ML estimates for materials that may not exist.

Compound  Theory  Remark  Result
Ga₀.₆₂₅In₀.₃₇₅As/Ga₀.₈₇₅In₀.₁₂₅As heterostructure, pseudomorphic on InP(001)  ML-HSE06 + spin-orbit coupling  this method failed a lab check  conduction band discontinuity ΔEc (positive if higher in In₀.₁₂₅Ga₀.₈₇₅As) 0.11 eV
ZnO/Ga₀.₄₃₇₅Al₀.₅₆₂₅N heterostructure, pseudomorphic on ZnO(0001)  ML-HSE06 + spin-orbit coupling  this method failed a lab check  conduction band discontinuity ΔEc (positive if higher in Al₀.₅₆₂₅Ga₀.₄₃₇₅N) 0.97 eV
Ga₀.₃₁₂₅Al₀.₆₈₇₅As/In₀.₂₅Ga₀.₇₅As₀.₃₁₂₅P₀.₆₈₇₅ heterostructure, pseudomorphic on GaAs(001)  ML-HSE06 + spin-orbit coupling  this method failed a lab check  conduction band discontinuity ΔEc (positive if higher in In₀.₂₅Ga₀.₇₅As₀.₃₁₂₅P₀.₆₈₇₅) -0.12 eV
GaP₀.₇₅As₀.₂₅/GaP heterostructure, pseudomorphic on GaAs(001)  ML-HSE06 + spin-orbit coupling  this method failed a lab check  conduction band discontinuity ΔEc (positive if higher in GaP) -0.12 eV
Zn₀.₁₂₅Cd₀.₁₈₇₅Mg₀.₆₈₇₅Se/In₀.₉₃₇₅Ga₀.₀₆₂₅As₀.₃₁₂₅P₀.₆₈₇₅ heterostructure, pseudomorphic on In₀.₃₇₅Ga₀.₆₂₅As(001)  ML-HSE06 + spin-orbit coupling  this method failed a lab check  conduction band discontinuity ΔEc (positive if higher in In₀.₉₃₇₅Ga₀.₀₆₂₅As₀.₃₁₂₅P₀.₆₈₇₅) -0.58 eV
InAs₀.₁₈₇₅P₀.₆₈₇₅Sb₀.₁₂₅/In₀.₇₅Al₀.₂₅As₀.₂₅P₀.₇₅ heterostructure, pseudomorphic on InAs(001)  ML-HSE06 + spin-orbit coupling  this method failed a lab check  conduction band discontinuity ΔEc (positive if higher in In₀.₇₅Al₀.₂₅As₀.₂₅P₀.₇₅) 0.34 eV
Ge₀.₈₇₅Si₀.₁₂₅/ZnTe₀.₁₈₇₅Se₀.₈₁₂₅ heterostructure, pseudomorphic on GaAs(110)  ML-HSE06 + spin-orbit coupling  this method failed a lab check  conduction band discontinuity ΔEc (positive if higher in ZnSe₀.₈₁₂₅Te₀.₁₈₇₅) 0.12 eV
In₀.₁₈₇₅Al₀.₀₆₂₅Ga₀.₇₅Sb/GaSb heterostructure, pseudomorphic on InP₀.₅₆₂₅Sb₀.₄₃₇₅(001)  ML-HSE06 + spin-orbit coupling  this method failed a lab check  conduction band discontinuity ΔEc (positive if higher in GaSb) 0.02 eV
Ga₀.₁₈₇₅In₀.₈₁₂₅As/In₀.₁₈₇₅Al₀.₈₁₂₅As₀.₅Sb₀.₅ heterostructure, pseudomorphic on AlAs₀.₆₂₅Sb₀.₃₇₅(001)  ML-HSE06 + spin-orbit coupling  this method failed a lab check  conduction band discontinuity ΔEc (positive if higher in In₀.₁₈₇₅Al₀.₈₁₂₅As₀.₅Sb₀.₅) 1.05 eV
Ge₀.₃₁₂₅Si₀.₆₈₇₅/Mg₀.₈₇₅Hg₀.₁₂₅S heterostructure, pseudomorphic on GaSb(001)  ML-HSE06 + spin-orbit coupling  this method failed a lab check  conduction band discontinuity ΔEc (positive if higher in Hg₀.₁₂₅Mg₀.₈₇₅S) 0.68 eV
In₀.₆₈₇₅Ga₀.₃₁₂₅As₀.₅₆₂₅P₀.₄₃₇₅/In₀.₄₃₇₅Al₀.₀₆₂₅Ga₀.₅As heterostructure, pseudomorphic on In₀.₉₆₂₅Ga₀.₀₃₇₅P(001)  ML-HSE06 + spin-orbit coupling  this method failed a lab check  conduction band discontinuity ΔEc (positive if higher in In₀.₄₃₇₅Al₀.₀₆₂₅Ga₀.₅As) -0.01 eV
ZnTe₀.₅S₀.₅/Mg₀.₉₃₇₅Zn₀.₀₆₂₅S heterostructure, pseudomorphic on InP(110)  ML-HSE06 + spin-orbit coupling  this method failed a lab check  conduction band discontinuity ΔEc (positive if higher in Zn₀.₀₆₂₅Mg₀.₉₃₇₅S) 0.24 eV
Ge₀.₃₄₃₇₅Si₀.₆₅₆₂₅/Ge₀.₀₃₁₂₅Si₀.₉₆₈₇₅ heterostructure, pseudomorphic on Si₀.₅Ge₀.₅(001)  ML-HSE06 + spin-orbit coupling  this method failed a lab check  conduction band discontinuity ΔEc (positive if higher in Si₀.₉₆₈₇₅Ge₀.₀₃₁₂₅) -0.28 eV
Al₀.₅₆₂₅In₀.₄₃₇₅As/Al₀.₆₈₇₅Ga₀.₃₁₂₅As₀.₃₁₂₅Sb₀.₆₈₇₅ heterostructure, pseudomorphic on InP(001)  ML-HSE06 + spin-orbit coupling  this method failed a lab check  conduction band discontinuity ΔEc (positive if higher in Al₀.₆₈₇₅Ga₀.₃₁₂₅As₀.₃₁₂₅Sb₀.₆₈₇₅) 0.41 eV
In0.1875Ga0.8125P/MgS on GaAs(001)  ML-HSE06 + spin-orbit coupling  this method failed a lab check  conduction band discontinuity ΔEc (positive if higher in MgS) 0.34 eV
In₀.₈₁₂₅Al₀.₁₈₇₅As₀.₈₁₂₅Sb₀.₁₈₇₅/Ga₀.₉₃₇₅Al₀.₀₆₂₅Sb heterostructure, pseudomorphic on InAs(110)  ML-HSE06 + spin-orbit coupling  this method failed a lab check  conduction band discontinuity ΔEc (positive if higher in Al₀.₀₆₂₅Ga₀.₉₃₇₅Sb) 0.72 eV